ML-DFT (r2SCAN) gives tetragonal KAu2Sb2 (space group I4/mmm, #139) a cohesive energy of the solid of 2.87 eV/atom.
ML-DFT (r2SCAN) gives MgGa2HfO6 (space group C2/c) a cohesive energy of the solid of 5.82 eV/atom.
ML-DFT (r2SCAN) gives monoclinic Ca2BiAlGe2O9 (space group C2/c, #15) a cohesive energy of the solid of 5.33 eV/atom.
ML-DFT (r2SCAN) gives ScZr4Se8 (space group R-3m) a cohesive energy of the solid of 5.27 eV/atom.
ML-DFT (r2SCAN) gives orthorhombic CaZn (space group Pnma, #62) a cohesive energy of the solid of 2.00 eV/atom.
ML-r2SCAN+rVV10 predicts that Ca3U2H7Br4Cl3 (space group P4/nmm) has a cohesive energy of the solid of 3.82 eV/atom.
ML-DFT (r2SCAN) gives orthorhombic NaAgSiF6 (space group Pna21, #33) a cohesive energy of the solid of 4.44 eV/atom.
ML-DFT (r2SCAN) predicts that tetragonal CaMn2Co2Ge3 (space group P4mm, #99) has a cohesive energy of the solid of 3.97 eV/atom.
ML-r2SCAN+rVV10 gives monoclinic Li3PaZn3Sn2Te9 (space group C2/m, #12) a cohesive energy of the solid of 3.24 eV/atom.
ML-DFT (r2SCAN) predicts that orthorhombic Sr2CaCrN4 (space group Pmmn, #59) has a cohesive energy of the solid of 4.60 eV/atom.
ML-DFT (r2SCAN) predicts that cubic K2GeF6 has a cohesive energy of the solid of 4.16 eV/atom.
ML-r2SCAN+rVV10 gives orthorhombic In6SbBi2 (space group Amm2, #38) a cohesive energy of the solid of 2.65 eV/atom.
ML-DFT (r2SCAN) gives TiB31CN31 (space group R3m) a cohesive energy of the solid of 6.77 eV/atom.
ML-r2SCAN+rVV10 predicts that trigonal BaYSi4PtAu3 (space group P3m1, #156) has a cohesive energy of the solid of 5.00 eV/atom.
ML-DFT (r2SCAN) gives monoclinic NaCe4Pt5 (space group C2, #5) a cohesive energy of the solid of 5.60 eV/atom.
ML-r2SCAN+rVV10 predicts that TlB3Se5 (space group P212121) has a cohesive energy of the solid of 4.17 eV/atom.
ML-DFT (r2SCAN) predicts that rhombohedral CoAu7Bi6As10 (space group R-3, #148) has a cohesive energy of the solid of 2.93 eV/atom.
ML-DFT (r2SCAN) gives tetragonal InTaPdPt (space group P4mm, #99) a cohesive energy of the solid of 5.51 eV/atom.
ML-DFT (r2SCAN) gives ScV2IrB (space group P4/mmm) a cohesive energy of the solid of 5.90 eV/atom.
ML-DFT (r2SCAN) predicts that tetragonal Li3Y2Ir (space group I41/amd, #141) has a cohesive energy of the solid of 3.61 eV/atom.
ML-DFT (r2SCAN) gives tetragonal Fe5GaB2 (space group I4/mcm, #140) a cohesive energy of the solid of 4.96 eV/atom.
ML-DFT (r2SCAN) predicts that trigonal Y2Ti2InPd5 (space group P321, #150) has a cohesive energy of the solid of 4.79 eV/atom.
ML-DFT (r2SCAN) predicts that AgCrSeS (space group R3m) has a cohesive energy of the solid of 3.62 eV/atom.
ML-r2SCAN+rVV10 predicts that tetragonal Hg2MgGeTe4 (space group I-4, #82) has a cohesive energy of the solid of 2.42 eV/atom.